Learned estimates of DFT results for real and hypothetical materials (not calculations):

Calculations on K2Ca2Hf2Ga4O13 (Pca21) with ML-DFT-r2SCAN yield an electronic permittivity of 3.30.

Calculations on monoclinic LaMgMnNbO6 (Pc) with ML-r2SCAN+U and HSE06 yield an electronic permittivity of 4.42.

Calculations on orthorhombic BaBi2CaMg (Cmc21) with ML-r2SCAN and r2SCAN+rVV10 yield an electronic permittivity of 11.0.

Calculations on triclinic Cd3O14Si4Sr3 (P1) with ML-r2SCAN and HSE06 yield an electronic permittivity of 2.93.

Calculations on tetragonal Cu2HfK2S4 (I-4m2) with ML-DFT-r2SCAN yield an electronic permittivity of 4.72.

With ML-DFT-HSE06, we obtain for triclinic O16Si7V (P1) an electronic permittivity of 2.45.

With ML-DFT-HSE06, we obtain for aktashite (As4Cu6Hg3S12) an electronic permittivity of 8.7.

With ML-DFT-r2SCAN, we obtain for tetragonal In2MgTe4 (I-42m) an electronic permittivity by r2SCAN of 7.63.

With ML-DFT-HSE06, we obtain for rhombohedral BiRbTe2 (R-3m) an electronic permittivity of 9.8.

Calculations on Be5Sb2Te4 (I-4m2) with ML-DFT-HSE06 yield an electronic permittivity of 8.3.

Calculations on SeS (P212121) with ML-r2SCAN and r2SCAN+rVV10 yield an electronic permittivity of 6.05.

Calculations on monoclinic Co2Cr2Gd3O12Y (Cc) with ML-DFT-HSE06 yield an electronic permittivity of 5.33.

With ML-DFT-HSE06, we obtain for Na10Sr2In2Ge5 (P-31m) an electronic permittivity of 13.3.

Calculations on triclinic Ca2CdMnO8Sn2 (P-1) with ML-r2SCAN+U and HSE06 yield an electronic permittivity of 3.74.

With ML-DFT-r2SCAN, we obtain for CoAsBr (P21/c) an electronic permittivity of 13.0.

Calculations on orthorhombic CsLaS3Zn (Cmcm) with ML-DFT-r2SCAN yield an electronic permittivity by r2SCAN of 4.35.

Calculations on Ca2Ce3Bi2O11 (C2/m) with ML-DFT-r2SCAN yield an electronic permittivity of 5.66.

Calculations on monoclinic AsCrO5Sr (C2/c) with ML-DFT-HSE06 yield an electronic permittivity of 3.63.

With ML-DFT-HSE06, we obtain for CaTi3Cu2O9 (I4/m) an electronic permittivity of 5.32.

Calculations on NbOI (R3m) with ML-DFT-HSE06 yield an electronic permittivity of 8.1.

With ML-HSE06, on the structure from r2SCAN+U, we obtain for orthorhombic BaO7V3 (Pmmn) an electronic permittivity of 3.60.

Calculations on monoclinic AuCs3Te (P21/m) with ML-DFT-r2SCAN yield an electronic permittivity by r2SCAN of 4.40.

With ML-DFT-HSE06, we obtain for Sc4CdSe7O21 (P1) an electronic permittivity of 3.29.

With ML-DFT-HSE06, we obtain for hexagonal Fr2O9PdSn3 (P63/m) an electronic permittivity of 3.76.

With ML-DFT-r2SCAN, we obtain for triclinic ClI2Sb (P-1) an electronic permittivity by r2SCAN of 5.13.

Calculations on Tl3Ta5O14 (P31m) with ML-DFT-HSE06 yield an electronic permittivity of 5.01.

With ML-HSE06, on the structure from r2SCAN+U, we obtain for ZnNiGe2O6 (C2/c) an electronic permittivity of 3.55.

Calculations on orthorhombic BiBr3F2Rb2 (Pmm2) with ML-DFT-r2SCAN yield an electronic permittivity by r2SCAN of 3.14.

With ML-DFT-r2SCAN, we obtain for rhombohedral BeGe3Mg6O16Se (R-3) an electronic permittivity of 3.39.

Calculations on monoclinic C4H5N3O4S (P21/c) with ML-DFT-HSE06 yield an electronic permittivity of 2.69.

With ML-DFT-r2SCAN, we obtain for rhombohedral CdCsN3O6 (R3) an electronic permittivity of 2.76.

With ML-DFT-r2SCAN, we obtain for monoclinic Bi4Nb2O11 (Cm) an electronic permittivity of 5.83.